The ML-estimated average volume per atom of BrFe$_5$KMoO$_{11}$ (room temperature) is 14.44 Å³ per atom.
If I recall correctly, Eu3Bi4S8.2Se0.8 has an ML-estimated energy gap of 0.8 eV.